Estimated by a model fitted to DFT

P_O bound to a nearest-neighbour O vacancy, q = +1 in Ga2O3 (C2/m) (β-phase) was studied in ML-predicted r2SCAN, where its energy barrier for diffusion (excluding formation) equals 2.46 eV.
W(i), q = +1 in SiC (P63mc) (4H) was studied in ML-HSE06, where its migration barrier equals 2.63 eV.
As interstitial carrying total charge +5 in LiTaO3 (rhombohedral) was studied in ML-predicted r2SCAN, where its hopping barrier for long-range diffusion equals 2.98 eV.
Within ML-estimated r2SCAN, interstitial W atoms carrying total charge 0 in zinc-blende GaP is found to have a hopping barrier for long-range diffusion of 1.36 eV.
H atom at an interstitial site, q = -1 in bixbyite In2O3 was studied in surrogate HSE06, where its long-range migration barrier equals 1.35 eV.
Within estimated r2SCAN, the 0 state of Si in interstitial configuration in zinc-blende CdTe is found to have a migration barrier of 0.5 eV.
P in interstitial configuration with charge +5 in AlN (wurtzite) was studied in ML-predicted r2SCAN, where its migration barrier equals 3.13 eV.
Mobile interstitial Cu, q = +2 in rock-salt MgO was studied in ML-r2SCAN, where its diffusion barrier equals 0.86 eV.